Estimated by a model fitted to DFT

estimated DFT-HSE06 run on monoclinic zirconium oxide (P21/c), lithium at an interstitial site adjacent to a magnesium substitutional on zirconium finished: binding energy (positive if they attract) (Mg_Zr(-2) + Li_i(+1) → Mg_Zr–Li_i(-1)) = 1.08 eV
estimated DFT-HSE06 run on h-boron nitride, sodium at an interstitial site adjacent to a sodium substitutional on boron finished: binding energy (positive if they attract) (between neutral defects) = 5.77 eV
ML-predicted DFT-HSE06 run on quartz (silicon(IV) oxide) (P3221), interstitial oxygen adjacent to an arsenic substitutional on oxygen (remark: shallow levels aren't counted) finished: transition level above valence band (+3/+2) = 0.69 eV
estimated DFT-HSE06 run on diamond-cubic germanium, lithium at an interstitial site adjacent to interstitial germanium (remark: shallow levels aren't counted) finished: transition level above valence band (+1/-1) = 0.71 eV
estimated DFT-HSE06 run on rock-salt magnesium monoxide, chlorine at an interstitial site adjacent to a calcium substitutional on magnesium (remark: shallow levels aren't counted) finished: transition level below conduction band (+1/0) = 3.43 eV
ML-predicted DFT-HSE06 run on 4H-carborundum, phosphorus substitutional on silicon adjacent to a sodium substitutional on carbon (remark: shallow levels aren't counted) finished: transition level above valence band (+1/0) = 1.08 eV
estimated DFT-HSE06 run on 2H-tungsten(IV) sulfide (P63/mmc), sulfur-site vacancy adjacent to a manganese substitutional on tungsten finished: binding energy (positive if they attract) (Mn_W(0) + v_S(0) → Mn_W–v_S(0)) = 0.4 eV
ML-predicted DFT-HSE06 run on wurtzite gallium mononitride (P63mc), gallium-site vacancy adjacent to an yttrium substitutional on gallium finished: binding energy (positive if they attract) (Y_Ga(0) + v_Ga(-1) → Y_Ga–v_Ga(-1)) = 0.53 eV
surrogate DFT-HSE06 run on alpha-beryllium monoxide, zirconium substitutional on beryllium adjacent to a zinc substitutional on beryllium finished: binding energy (positive if they attract) (Zn_Be(-2) + Zr_Be(0) → Zn_Be–Zr_Be(-2)) = 1.8 eV
ML-predicted DFT-HSE06 run on theta-aluminium oxide (C2/m), aluminum-site vacancy adjacent to a beryllium substitutional on aluminum finished: binding energy (positive if they attract) (Be_Al(-1) + v_Al(-1) → Be_Al–v_Al(-2)) = -0.13 eV
estimated DFT-HSE06 run on cubic gallium monoarsenide, nickel at an interstitial site adjacent to a silicon substitutional on arsenic (remark: shallow levels aren't counted) finished: transition level below conduction band (+1/0) = 0.97 eV
estimated DFT-r2SCAN run on rhombohedral LaAlO3 (lanthanum aluminum oxide) (R-3c), interstitial hydrogen diffusion, rhombohedral, -1 charge state finished: migration barrier = 0.93 eV